ML estimates for known or invented materials:

[ML-r²SCAN] (103)-oriented SnRh5 surface (space group P4/mmm): work function = 4.85 eV
[ML-r2SCAN+rVV10] (001)-oriented CoTeSe surface (space group P21/m): work function = 4.97 eV
[ML-r2SCAN+rVV10 with HSE06 band edges] Au(001)/SrO-terminated SrTiO3(001) (cubic perovskite type): electron barrier height = 1.93 eV
[ML-r²SCAN] Tl3KAs4F16 (space group P21/m): shear modulus μ = 5.9 GPa
[ML-r2SCAN+U] (101)-oriented VSrO3 surface (space group Cmcm), from the bulk band edges: valence band maximum below the vacuum level = 4.05 eV
[ML-r²SCAN] Sc2Pt2Ga (space group P-3): estimated electronic band gap = 0.00 eV
[ML-r²SCAN] YHfF7 (space group P21): clamped-ion dielectric permittivity ε(∞) = 2.17
[an ML model of a learned potential] Si–Sb–Te–S glass (11 at.% Si, 20 at.% Sb, 55 at.% Te and 14 at.% S): volumetric mass density = 4.96 g/cm^3
[ML-r2SCAN with HSE06 band edges] HfNi2Si2 deposited on InGaAs2(001) (remark: this method failed a lab check): electron barrier height = 0.00 eV
[ML-r²SCAN] Mo5TaV6 (space group Immm): shear modulus μ = 55 GPa
[ML-r²SCAN] Ba6Ac2MoXe3O24 (space group P1): estimated electronic band gap = 1.95 eV
[ML-HSE06] PtRuHf2O8 (space group Pmma): clamped-ion dielectric permittivity ε(∞) = 5.95